crystal  symmetry  system  method  remark  result
cubic CaGaSi  Fd-3m  -  ML-DFT (r2SCAN)  -  resistivity at 300 K 44 μΩ cm
tin(100) deposited on tungsten trioxide (−101)  -  -  ML-r2SCAN+rVV10  this method failed a lab check  work of separation 0.5 J/m²
amorphous Mg71Ge17Cu12 oxynitride with 38% N  -  -  ML-r2SCAN with HSE06's shift  a learned potential made the glass; this method failed a lab check  predicted Tauc gap 3.0 eV
monoclinic CuZnF5  C2/c  (010) surface  ML-DFT (r2SCAN)  -  surface energy 0.4 J/m²
Pm-3m BaSnO3(100) on F-43m GaAs(110), fit 4  -  -  ML-r2SCAN+rVV10  this method failed a lab check  work of separation 0.9 J/m²
interface between MoRh3 and α-Ga2O3(0001)  -  -  ML-r2SCAN with HSE06 band edges  this method failed a lab check  electron barrier 1.2 eV
olivine Er2ZnS4  -  at T = 300 K  ML-r2SCAN+rVV10  -  isotopically pure lattice thermal conductivity 4 W/(m K)
monoclinic Ag2CdGeS4  Pc  (110) surface  ML-r2SCAN+rVV10  -  surface energy 0.4 J/m²
monoclinic KLiPbSe2  C2/m  -  ML-hybrid DFT (HSE06)  -  predicted band gap 2.1 eV
trigonal BiTiNbO6  P-31c  -  ML-DFT (r2SCAN)  -  mean electron mass 1.1 electron masses
Al0.74Sr0.26O0.548N0.548 glass  -  -  ML-r2SCAN+rVV10  a learned potential made the glass  formation energy -2.2 eV/atom
tetragonal ordered Ga0.5Al0.5Sb  I-42d  -  ML-r2SCAN+rVV10  without LO-TO splitting  top optical phonon 325 cm⁻¹
Tm0.7Tb0.3O1.29N0.14/gallium nitride insulator-semiconductor interface  -  -  ML-r2SCAN with hybrid band edges  a learned potential made the glass; this method failed a lab check; 4f levels left out  electron barrier 1.3 eV
Al0.51La0.33Hf0.16O1.291N0.193 glass  -  -  ML-r2SCAN+rVV10  a learned potential made the glass  density 5.5 g/cm³
PdCoO2(01-15)/sodium telluride (111)  -  -  ML-r2SCAN+rVV10  this method failed a lab check  work of separation 1.3 J/m²
monoclinic ordered In0.5Ga0.5AgTe0.75Se0.75S0.5  C2  vanadium substitutional on Ga  ML-hybrid DFT (HSE06)  further charges may be stable  transition level above valence band (0/-1) 1.1 eV